Crystal & Functional & Remark & Electron barrier height [eV] \\
\hline
monolayer α-In2Se3 (octahedral indium down) contacted by vanadium nitride (100) & ML-r2SCAN+rVV10 with HSE06 band edges & this method failed a lab check & -0.5 \\
monolayer α-In2Se3 (tetrahedral In down) on Fe(100) & ML-r2SCAN+rVV10 with HSE06 band edges & this method failed a lab check & 0.4 \\
monolayer zirconium diselenide contacted by titanium(0001) & ML-r2SCAN+rVV10 with HSE06 band edges & this method failed a lab check & 0.4 \\
monolayer MoSi2N4 contacted by cadmium(10-10) & ML-r2SCAN+rVV10 with HSE06 band edges & this method failed a lab check & 0.3 \\
monolayer hafnium diselenide contacted by niobium nitride (100) & ML-r2SCAN+rVV10 with HSE06 band edges & this method failed a lab check & 0.2 \\
monolayer indium monoselenide contacted by nickel(100) & ML-r2SCAN+rVV10 with HSE06 band edges & this method failed a lab check & 0.6 \\
monolayer tin monosulfide contacted by zirconium ditelluride & ML-r2SCAN+rVV10 with HSE06 band edges & this method failed a lab check & 1.8 \\
monolayer tungsten diselenide contacted by gold(100) & ML-r2SCAN+rVV10 with HSE06 band edges & this method failed a lab check & 0.9 \\
monolayer palladium disulfide contacted by niobium nitride (100) & ML-r2SCAN+rVV10 with HSE06 band edges & this method failed a lab check & 0.8 \\
monolayer MoSSe (Se side down) contacted by lead(111) & ML-r2SCAN+rVV10 with HSE06 band edges & this method failed a lab check & 0.6 \\
monolayer antimonene contacted by nickel disilicide (111) & ML-r2SCAN+rVV10 with HSE06 band edges & this method failed a lab check & 0.9 \\
monolayer zirconium trisulfide contacted by tantalum disulfide & ML-r2SCAN+rVV10 with HSE06 band edges & this method failed a lab check & 1.4 \\
monolayer WSSe (S side down) contacted by PtTe & ML-r2SCAN+rVV10 with HSE06 band edges & this method failed a lab check & 0.8 \\
monolayer WSi2N4 contacted by titanium nitride (110) & ML-r2SCAN+rVV10 with HSE06 band edges & this method failed a lab check & 0.1 \\
monolayer lead iodide contacted by lead(100) & ML-r2SCAN+rVV10 with HSE06 band edges & this method failed a lab check & -0.2 \\
monolayer SnSe on PdTe2 & ML-r2SCAN+rVV10 with HSE06 band edges & this method failed a lab check & 1.1 \\